Values estimated by a neural network for known or invented materials:

ML-r2SCAN run on amorphous SiO2/HfO2 with an oxide layer of 75% Ce and 25% Ac (remark: a learned potential made the glass; this method failed a lab check; the HfO2 is largely crystalline) finished: V_th shift = -0.512 V
ML-r2SCAN run on amorphous SiO₂/HfO₂ with a mixed-oxide dipole layer (75% Gd, 25% Sn) (remark: a learned potential made the glass; this method failed a lab check; the HfO2 is largely crystalline) finished: V_th shift = -0.359 V
ML-r2SCAN run on amorphous SiO₂/HfO₂ with a mixed-oxide dipole layer (75% Tb, 25% Ta) (remark: a learned potential made the glass; this method failed a lab check; the HfO2 is largely crystalline) finished: V_th shift = -0.288 V
ML-r2SCAN run on amorphous SiO₂/HfO₂ with a mixed-oxide dipole layer (75% Li, 25% Sm) (remark: a learned potential made the glass; this method failed a lab check; the HfO2 is largely crystalline) finished: V_th shift = -0.779 V
ML-r2SCAN run on amorphous SiO₂/HfO₂ with a mixed-oxide dipole layer (50% Ce, 50% Ca) (remark: a learned potential made the glass; this method failed a lab check; the HfO2 is largely crystalline) finished: V_th shift = -0.633 V
ML-r2SCAN run on amorphous SiO₂/HfO₂ with a mixed-oxide dipole layer (50% Rb, 50% In) (remark: a learned potential made the glass; this method failed a lab check; the HfO2 is largely crystalline) finished: V_th shift = -1.226 V
ML-r2SCAN run on amorphous SiO₂/HfO₂ with a mixed-oxide dipole layer (50% Te, 50% V) (remark: a learned potential made the glass; this method failed a lab check; the HfO2 is largely crystalline) finished: V_th shift = -0.665 V
ML-r2SCAN run on amorphous SiO₂/HfO₂ with a mixed-oxide dipole layer (75% Sr, 25% Y) (remark: a learned potential made the glass; this method failed a lab check; the HfO2 is largely crystalline) finished: V_th shift = -1.012 V
ML-r2SCAN run on amorphous SiO₂/HfO₂ with a mixed-oxide dipole layer (50% Gd, 50% Pm) (remark: a learned potential made the glass; this method failed a lab check; the HfO2 is largely crystalline) finished: V_th shift = -0.508 V
ML-r2SCAN run on amorphous SiO₂/HfO₂ with a mixed-oxide dipole layer (75% Ti, 25% Ba) (remark: a learned potential made the glass; this method failed a lab check; the HfO2 is largely crystalline) finished: V_th shift = -0.495 V
ML-r2SCAN run on amorphous SiO₂/HfO₂ with a mixed-oxide dipole layer (75% Ge, 25% Mo) (remark: a learned potential made the glass; this method failed a lab check; the HfO2 is largely crystalline) finished: V_th shift = -0.145 V
ML-r2SCAN run on amorphous SiO₂/HfO₂ with a mixed-oxide dipole layer (50% Gd, 50% Th) (remark: a learned potential made the glass; this method failed a lab check; the HfO2 is largely crystalline) finished: V_th shift = -0.404 V